These calculated values have been blurred a little, so none is exact.

With approximate HSE, the migration barrier (in all three dimensions) for migration of the B$_\text{Ga}$–Vac$_\text{Ga}$ pair in wurtzite GaN (q = -3) is about 2.47 eV.
For diffusion of interstitial cobalt in zincblende BN (q = +1, unpaired electrons: 2), approximate HSE gives the migration barrier (in all three dimensions) as about 1.6 eV.
Density functional theory with approximate r²SCAN puts the migration barrier (in all three dimensions) for diffusion of interstitial bromine in diamond-cubic Si (q = +1) (remark: The program warned of excitonic_instability at the lowest form or on the highest hop, so an electronic state may not be the lowest; At the highest saddle the closed shell isn't the lowest electronic state; If the spin changes on the way, to 2 unpaired electrons, the barrier in r2SCAN in the smaller cell could be as low as 1.60 eV) at 2.02 eV.
If you need the migration barrier (in all three dimensions) for Al migration by the interstitial mechanism in ZnSe (F-43m, zinc-blende, charge +3) (remark: In r2SCAN a form with the displaced host atom further from the guest, or the host further rearranged, lies up to 0.2 eV below the lowest compact form), approximate HSE gives about 1.53 eV.
The approximate HSE number for the migration barrier (within the (0 0 1) plane) of diffusion of interstitial germanium in bulk 2H-WSe$_{2}$ (q = +2) (remark: r2SCAN's barrier changed by -0.14 eV from the smaller supercell to the larger, so it may not be converged in the cell's size) is about 0.77 eV.
Using approximate HSE, we find that the migration barrier (in all three dimensions) for diffusion of interstitial fluorine in cuprite Cu$_{2}$O (q = -1) (remark: The lowest form's or the saddle's largest moves, in the smaller cell and then in HSE06, add up to over 0.8 Å, so HSE06's value is less sure) is about 0.2 eV.
For diffusion of interstitial antimony in wurtzite AlN (q = -1) (remark: r2SCAN's barrier changed by +0.52 eV from the smaller supercell to the larger, so it may not be converged in the cell's size), the migration barrier (within the (0 0 1) plane) expected from approximate r²SCAN is 2.06 eV.
Entry for diffusion of interstitial hydrogen in β-Ga$_{2}$O$_{3}$ (q = +1): approximate HSE migration barrier (along [0 1 0]) = 0.74 eV.
Property: migration barrier (within the (0 0 1) plane); system: migration of the Zn$_\text{Ga}$–Vac$_\text{Ga}$ pair in wurtzite GaN (q = -4) (remark: The guest and the vacancy have formal charges of one sign, so they may repel, and be kept together only by the definition); approximate HSE value: 2.26 eV.
Approximate r²SCAN predicts the migration barrier (in all three dimensions) for migration of the F$_\text{O}$–Vac$_\text{O}$ pair in zircon-type HfSiO$_{4}$ (q = +3) (remark: The guest and the vacancy have formal charges of one sign, so they may repel, and be kept together only by the definition; The r2SCAN search in 324 sites also met a path whose top is at only about 1.7 eV) to be 2.93 eV.
Estimated migration barrier (in all three dimensions) for diffusion of interstitial gold in zincblende CdTe (q = +1) (approximate HSE): 0.72 eV.
For diffusion of interstitial palladium in rocksalt MgO (q = +2), we find the approximate HSE migration barrier (in all three dimensions) to be 1.16 eV.
For a system consisting of migration of the Cl$_\text{Se}$–Vac$_\text{Se}$ pair in zincblende ZnSe (q = +1), the approximate HSE migration barrier (in all three dimensions) is about 2.35 eV.
Density functional theory with approximate r²SCAN puts the migration barrier (in all three dimensions) for diffusion of interstitial lanthanum in corundum Al$_{2}$O$_{3}$ (q = +3) (remark: r2SCAN's barrier changed by -0.49 eV from the smaller supercell to the larger, so it may not be converged in the cell's size; In r2SCAN a form with the displaced host atom further from the guest, or the host further rearranged, lies up to 0.6 eV below the lowest compact form) at about 4.83 eV.
The approximate r²SCAN prediction for the migration barrier (along [0 0 1]) of diffusion of interstitial bromine in rutile SnO$_{2}$ (q = -1) (remark: In r2SCAN a form with the displaced host atom further from the guest, or the host further rearranged, lies up to 0.5 eV below the lowest compact form) is 0.06 eV.
Q: What is the approximate HSE migration barrier (in all three dimensions) for migration of the Te$_\text{Si}$–Vac$_\text{Si}$ pair in diamond-cubic Si (q = 0, unpaired electrons: 2) (remark: If the spin changes on the way, to 0 unpaired electrons, the barrier in r2SCAN could be as low as 1.95 eV; If the spin changes on the way, to 0 unpaired electrons, the barrier in HSE06 could be as low as 1.97 eV)? A: about 2.39 eV.
